A fitted model's guesses for materials that may not exist:

amorphous Sn/K-doped ZnO (10 cation % Sn and 8 cation % K); ML-r2SCAN+rVV10 (remark: a learned potential made the glass); Young's modulus E 86 GPa